Formula  Symmetry  System  Method  Remark  Result
Ru(0001) contact to ML PbI₂  -  -  ML-r2SCAN+rVV10  -  unrelaxed work of separation 0.7 J/m²
orthorhombic Pa₂AuZn₃ intermetallic  Fmmm, No. 69  -  ML-r²SCAN  -  bulk modulus 110 GPa
Ca0.5Pb0.5GeO3/BaSnO3 on Ba0.5Pb0.5TiO3(001)  -  -  an ML model of a dielectric-dependent hybrid + SOC  this method failed a lab check  hole barrier from the first layer into the second 1.5 eV
YSb contact on Ge(111)  -  -  ML-r²SCAN  -  interface energy 0.4 J/m²
Mg3Zr6TaN10  Amm2  -  ML-r²SCAN  -  bulk modulus 241 GPa
Li2Se  P-3m1  (0001) surface  ML-r2SCAN+rVV10  -  ionization potential 4.4 eV
C8Br20Cl3NSr  C2/m  -  ML-r2SCAN+rVV10  -  predicted band gap 2.9 eV
hexagonal ruthenium metal (Ru)  P6₃/mmc, No. 194  V in dilute solid solution  ML-r²SCAN  -  heat of solution from its element -0.7 eV
triclinic MgCu₄O₈ (magnesium copper oxide)  P1̄, No. 2  -  ML-HSE  -  electronic permittivity 6.7
Mg3WN4  Pmn21  La on W's site  ML-HSE  further charges may be stable  transition level above valence band (0/-1) 1.7 eV
Ba2PrO3I  P4/nmm  -  ML-HSE  4f levels left out  predicted band gap 4.4 eV
Mg2AuAlO4  P2/m  (001) surface, from the bulk band edges  ML-r²SCAN  -  ionization potential 4.6 eV
monolayer GaS on Pd(110)  -  -  ML-r2SCAN+rVV10 with HSE06 band edges  this method failed a lab check  electron barrier 1.1 eV
Sc₅Sn₃ contact on diamond(001)  -  -  ML-r2SCAN with HSE06 band edges  this method failed a lab check  electron barrier 4.0 eV
amorphous Ge–As–Te–S (9 at.% Ge, 5 at.% As, 25 at.% Te and 61 at.% S)  -  -  ML-HSE  a learned potential made the glass  predicted gap without tail states 2.0 eV
cubic Ac₄Al₃CrO₁₂ (actinium aluminum chromium oxide)  Im3̄m, No. 229  -  ML-HSE  -  predicted band gap 4.9 eV